Y<sub>3</sub>Sc<sub>2</sub>Zn<sub>6</sub>In<sub>2</sub>Ag<sub>13</sub> (space group No. 12) by ML-r2SCAN meta-GGA => resistivity × MFP along the best axis 13.1 ×10⁻¹⁶ Ω m²
Zr<sub>6</sub>PdLi<sub>2</sub> (space group No. 189) by ML-r2SCAN meta-GGA => resistivity × MFP along the best axis 11.1 ×10⁻¹⁶ Ω m²
Y<sub>3</sub>AgSn<sub>3</sub> (space group No. 12) by ML-r2SCAN meta-GGA => resistivity × MFP along the best axis 30.7 ×10⁻¹⁶ Ω m²
Sc3S2Ag3 (space group P-62m) by ML-r2SCAN meta-GGA => resistivity × MFP along the best axis 13.1 ×10⁻¹⁶ Ω m²
Sc<sub>3</sub>Zn<sub>12</sub>Cu<sub>4</sub>Ir<sub>2</sub> (space group No. 14) by ML-r2SCAN meta-GGA => resistivity × MFP along the best axis 13.6 ×10⁻¹⁶ Ω m²
Ba2Mg2Pd (space group C2/c) by ML-r2SCAN meta-GGA => resistivity × MFP along the best axis 25.1 ×10⁻¹⁶ Ω m²
Co2CuGe3 (space group Cmmm) by ML-r2SCAN meta-GGA => resistivity × MFP along the best axis 10.4 ×10⁻¹⁶ Ω m²
LaPtNiGa2 (space group P4/nmm) by ML-r2SCAN meta-GGA => resistivity × MFP along the best axis 10.4 ×10⁻¹⁶ Ω m²
La2Ir2Si2C (space group C2/m) by ML-r2SCAN meta-GGA => resistivity × MFP along the best axis 16.4 ×10⁻¹⁶ Ω m²
Sr<sub>5</sub>Y<sub>2</sub> (space group No. 12) by ML-r2SCAN meta-GGA => resistivity × MFP along the best axis 40.3 ×10⁻¹⁶ Ω m²
Sr<sub>2</sub>AuZn<sub>3</sub>Ga<sub>4</sub> (space group No. 115) by ML-r2SCAN meta-GGA => resistivity × MFP along the best axis 11.3 ×10⁻¹⁶ Ω m²
Ca3Au3Ni2 (space group Cmcm) by ML-r2SCAN meta-GGA => resistivity × MFP along the best axis 19.3 ×10⁻¹⁶ Ω m²
cerium cobalt phosphide (CeCo₂P₂) (space group I4/mmm) by ML-r2SCAN meta-GGA => resistivity × MFP along the best axis 19.9 ×10⁻¹⁶ Ω m²
Ba<sub>6</sub>Hf<sub>14</sub>PdRh<sub>8</sub> (space group No. 59) by ML-r2SCAN+rVV10 => resistivity × MFP along the best axis 19.4 ×10⁻¹⁶ Ω m²
Pd<sub>4</sub>MnAl<sub>3</sub> (space group No. 123) by ML-r2SCAN meta-GGA => resistivity × MFP along the best axis 9.4 ×10⁻¹⁶ Ω m²
Co<sub>3</sub>IrPd<sub>4</sub> (space group No. 99) by ML-r2SCAN meta-GGA => resistivity × MFP along the best axis 7.1 ×10⁻¹⁶ Ω m²